an ML model of a dielectric-dependent hybrid with spin–orbit coupling gives LaYO3/PbTi0.5Ge0.5O3 on SrSn0.5Ti0.5O3(001) (remark: this method failed a lab check) a VBM of the first layer relative to the second layer of -0.89 eV.
ML-DFT-r2SCAN gives the (110) surface of RuIn (Fd-3m) a surface energy per unit area of 1.28 J m-2.
ML-r2SCAN+rVV10 gives cubic CaS(100) grown on perovskite GdGaO3(110) (remark: this method failed a lab check) an interfacial work of separation of 0.97 J m-2.
ML-r2SCAN+rVV10 with HSE06 band edges gives a vacant Ag site (Va_Ag) in TlAgTe (Pnma, #62) (remark: further charges may be stable) an acceptor ionization energy (−1/0) of 0.00 eV.
ML-r2SCAN with HSE06 band edges predicts that a PtTe2/AlGaSb2(001) Schottky contact (remark: this method failed a lab check) has an electron injection barrier of 0.66 eV.
ML-DFT-r2SCAN predicts that Hf3IrPt2Al3 (P-62m, #189) has a shear modulus G of 64 GPa.
ML-DFT-r2SCAN gives CaBi4Te7 (P-3m1, #164) a total (electronic + ionic) dielectric constant of 52.9.
ML-r2SCAN+U gives Ba2LaWO6 (P-1) an average electron effective mass of 0.92 m_0.